Task: estimate the ML model of a learned potential result for non-crystalline Ga$_{15}$Ge$_{18}$Si$_{41}$As$_{11}$Se$_{15}$ (at.%).
Answer: density 4.23 g cm⁻³